Rough figures, taken from calculations and perturbed at random

approximate HSE06 gives Al on Hf's site next to Ta on Hf's site in polar orthorhombic HfO2 (remark: some electrons of Al_Hf–Ta_Hf(-5) may be the host's own; Al_Hf–Ta_Hf(-5) may not be converged; some electrons of Al_Hf–Ta_Hf(-6) may be the host's own; Al_Hf–Ta_Hf(-6) may not be converged) a thermodynamic -5/-6 level above the valence band of 5.71 eV.